# Estimates from a network trained on simulations for real and hypothetical materials (not calculations)

compound	space group	case	theory	remark	result
Ag₄CdRh	P6/mmm, No. 191	-	ML-PBEsol	-	B0 125 GPa
Ge₄As₂Te₇(0001) deposited on TiO₂(112) [I4₁/amd]	-	-	ML-r²SCAN+rVV10 with HSE06 band edges	-	valence band lineup (Ge₄As₂Te₇ measured from TiO₂) 3.49 eV
AlGa₂Ru₃	Ccc2, No. 37	-	ML-r2SCAN	-	heat of formation -0.44 eV atom⁻¹
YCr2V3O12	C2/m	-	ML-r²SCAN+U, with HSE06's ε∞	-	static εr 18.1
Bi(0001)/Ta₃N₅(110) (pseudobrookite structure) interface	-	-	ML-r²SCAN+rVV10	this method failed a lab check	interfacial work of separation 0.49 J/m²
CaCs₂P₂S₆	P2₁/c, No. 14	(102̄) facet, from the bulk band edges	ML-r²SCAN+rVV10	-	ionisation energy 5.14 eV
SiGe (Ge fraction 0.25)/AlGaSb (Al fraction 0.375) heterostructure, coherently strained to (001)-oriented Si₀.₃₇₅Ge₀.₆₂₅	-	-	ML-HSE06+SOC	this method failed a lab check	valence band lineup (Si₀.₇₅Ge₀.₂₅ measured from Al₀.₃₇₅Ga₀.₆₂₅Sb) -0.95 eV
amorphous indium-germanium-selenium (10 at.% In, 21 at.% Ge and 69 at.% Se)	-	-	ML-r²SCAN+rVV10	a learned potential made the glass	density 4.48 g/cc
monolayer MoSe2 on NbS2	-	-	ML-r²SCAN+rVV10 with HSE06 band edges	this method failed a lab check	n-type barrier height 1.76 eV
Mg2Pt2In	P-3m1	-	ML-r²SCAN+rVV10	-	estimated energy gap 0.00 eV
SrGe4O9	P321	Ge vacancy	ML-HSE06	further charges may be stable	(+/0) charge transition level above the VBM 2.26 eV
K4TeAsP	Pm	-	ML-r2SCAN	-	heat of formation -0.78 eV atom⁻¹
F₈Mg₃	P2₁/c, No. 14	(110) facet	ML-r²SCAN+rVV10	-	ionisation energy 9.53 eV
KO₈P₃	P3̄, No. 147	oxygen-site nitrogen, in the growth that favours it most	ML-r²SCAN+rVV10 with HSE06 band edges	further charges may be stable	defect formation energy at mid-gap 0.91 eV
GeSn (Sn fraction 0.0625)/SiGe (Ge fraction 0.71875) heterostructure, coherently strained to (001)-oriented Si₀.₂₅Ge₀.₇₅	-	-	ML-HSE06+SOC	this method failed a lab check	valence band lineup (Ge₀.₉₃₇₅Sn₀.₀₆₂₅ measured from Si₀.₂₈₁₂₅Ge₀.₇₁₈₇₅) 0.42 eV
ZnAl₂Se₄ (zinc aluminum selenide)	I4̄, No. 82	selenium-site nitrogen	ML-r²SCAN with HSE06 band edges	further charges may be stable	acceptor ionization energy (0/-) 0.81 eV
Au₆Mg₁₂MnPd₇Rh₄	Amm2, No. 38	-	ML-r2SCAN	-	estimated energy gap 0.00 eV
F₈Sb₂Zn	C2/m, No. 12	-	ML-r²SCAN+rVV10	-	hole effective mass mh* 2.61 m0
GaInRh₂	P4/mmm, No. 123	-	ML-r2SCAN	-	B0 189 GPa
Ge₂Ni₂Y	I4/mmm, No. 139	-	ML-r2SCAN	-	plasma energy 4.97 eV
I4/mmm Hf3Te2(001) on I-42d ZnGeP2(110)	-	-	ML-r²SCAN+rVV10	this method failed a lab check	interfacial work of separation 0.34 J/m²
AgSe₄TlZn₂	I4̄2m, No. 121	-	an ML model of an optimally tuned hybrid with spin-orbit coupling	-	estimated energy gap 1.08 eV
Cr₅Si₄	Pnma, No. 62	(001) facet	ML-r2SCAN	-	work function 4.38 eV
Zn(0001)/La₂SiO₅(1̄01) (X1 oxyorthosilicate structure) interface	-	-	ML-r²SCAN+rVV10 with HSE06 band edges	-	n-type barrier height 2.67 eV
LaMg₂(111)/GaS(0001) interface	-	-	ML-r²SCAN+rVV10 with HSE06 band edges	this method failed a lab check	n-type barrier height 0.97 eV
Sr3B2N4	Fd-3m	at 300 K	ML-r2SCAN	-	monoisotopic lattice thermal conductivity 2.03 W/mK
LaSn₃(110)/SrAg₅(0001)	-	-	ML-r²SCAN+rVV10	this method failed a lab check	interfacial work of separation 1.65 J/m²
BeSiN₂ (beryllium silicon nitride)	Pna2₁, No. 33	nitrogen-site vacancy	ML-DD-RSH-CAM	further charges may be stable	acceptor ionization energy (0/-) 5.74 eV
β-(In₀.₂₅Ga₀.₇₅)₂O₃/β-Al₀.₂₅In₀.₂₅Ga₁.₅O₃ heterostructure, coherently strained to (001)-oriented β-Al₀.₅Ga₁.₅O₃	-	-	an ML model of a dielectric-dependent hybrid+SOC	this method failed a lab check	conduction band lineup (β-Al₀.₂₅In₀.₂₅Ga₁.₅O₃ measured from β-In₀.₅Ga₁.₅O₃) 0.38 eV
InGaAs (In fraction 0.4375)/GaAs heterostructure, coherently strained to (001)-oriented In₀.₇₅Ga₀.₂₅P	-	-	ML-HSE06+SOC	this method failed a lab check	valence band lineup (In₀.₄₃₇₅Ga₀.₅₆₂₅As measured from GaAs) -0.02 eV
ScZnP	Pnma	-	ML-r2SCAN	-	ρ(300 K) 39.6 μΩ·cm
Al₃Cu₂Pr	P6/mmm, No. 191	(101̄0) facet	ML-r2SCAN	-	E_surf 1.34 J/m²